Ba3ThTe7 (Imm2, no. 44), (100) slab by ML-r2SCAN+rVV10 -> VBM depth below vacuum 4.50 eV
Pm-3n V3Ge(100) on Fm-3m TiN(100) by ML-r2SCAN+rVV10 (remark: this method failed a lab check) -> work of separation (WoS) 2.65 J m-2
amorphous Ti–Si–Te–S (5 at.% Ti, 11 at.% Si, 49 at.% Te and 35 at.% S) by ML-r2SCAN with HSE06's shift (remark: a learned potential made the glass; this method failed a lab check) -> estimated optical gap E_opt from Tauc extrapolation 0.76 eV
Cu2Mn3Se4 (Pna21, no. 33), calculated at 300 K by ML-r²SCAN -> lattice contribution to thermal conductivity in the isotopically pure limit 1.68 W/mK